Task: estimate the ML-DFT-r2SCAN result for Tl2Ga4O9 (P-3c1, No. 165) (at T = 300 K).
Answer: phononic part of the thermal conductivity 4.1 W m⁻¹ K⁻¹

Task: estimate the ML-DFT-r2SCAN result for Sc5Zn2GaAgGePd2 (I-4m2, No. 119).
Answer: imaginary part of the interband dielectric function at 1.5 eV 22.3

Task: estimate the ML-DFT-r2SCAN result for SnMgNaRbGeO6 (Pna2_1, No. 33) (at T = 300 K).
Answer: percentage of κ_lat carried by phonon coherences 29.7

Q: What does ML-DFT-r2SCAN give for Co7La3Si2 (I4/mmm, No. 139)?
A: The magnetization is 0.069 T.

Q: What does ML-DFT-r2SCAN give for Pt2LaP (Cmcm, No. 63) (remark: probably metallic, and in good metals electrons carry most of the heat)?
A: The minimum phonon thermal conductivity is 0.606 W m⁻¹ K⁻¹.

Task: estimate the ML-DFT-r2SCAN result for SrAu4Ge3 (P4/mmm).
Answer: D(EF) 0.344 per eV per atom

Q: What does ML-r2SCAN+rVV10 give for RbYZnTe3 (Cmcm) (at 300 K)?
A: The median vg of heat-carrying phonons is 1.44 km s⁻¹.

Q: What does ML-r2SCAN+rVV10 give for MoO2(100) [P4_2/mnm] on a KZnF3(110) [Pm-3m] substrate?
A: The minimum distance across the interface d_min is 1.88 Å.

Task: estimate the ML-DFT-r2SCAN result for Rb3HBrI (P2_1/m, No. 11).
Answer: r2SCAN Eg w/o SOC 3.74 eV

Q: What does ML-r2SCAN+rVV10 give for TeO2(101) [P4_12_12] on a SrCaSi(001) [Pnma] substrate?
A: The minimum distance across the interface d_min is 2.15 Å.

Task: estimate the ML-r2SCAN with HSE06 band edges result for Mn on Zn's site in Zn3Mo2O9 (P21/m) (in the growth that favours it most) (remark: further charges may be stable).
Answer: E_f(q = +2, EF = E_VBM) -2.75 eV

Task: estimate the ML-DFT-r2SCAN result for Ta4NdRbO12 (C2/c, No. 15).
Answer: Δn 0.079